# Surrogate-model predictions (not calculations)

ML-DFT (r2SCAN) run on LaFeGa (P-62m), Ga_Fe–Fe_Ga double antisite, charge: 0 finished: E_f (close antisite pair) = 0.31 eV
ML-DFT (r2SCAN) run on SrAu3Bi3 (P63/m), Au_Sr–Sr_Au double antisite, charge: 0 finished: E_f (close antisite pair) = 1.95 eV
ML-r2SCAN+rVV10 run on Bi2S3 (R-3m), Bi_S–S_Bi double antisite, charge: 0 finished: E_f (close antisite pair) = 2.80 eV
ML-r2SCAN+rVV10 run on Er3NiGaS7 (P63), Ga and Ni on each other's sites, charge: 0 finished: E_f (close antisite pair) = 1.38 eV
ML-DFT (r2SCAN) run on Ta2RhPd (I4/mmm), Pd_Rh–Rh_Pd double antisite, charge: 0 finished: E_f (close antisite pair) = -0.04 eV
ML-DFT (r2SCAN) run on Zn3CoFe8O16 (P-4m2), Fe_Zn–Zn_Fe double antisite, charge: 0 finished: E_f (close antisite pair) = 0.35 eV
ML-r2SCAN+rVV10 run on ZnMoWO6 (P21212), W and Zn on each other's sites, charge: 0 finished: E_f (close antisite pair) = 2.23 eV
ML-DFT (r2SCAN) run on LiAlTe2 (I-42d), Te and Al on each other's sites, charge: 0 finished: E_f (close antisite pair) = 3.87 eV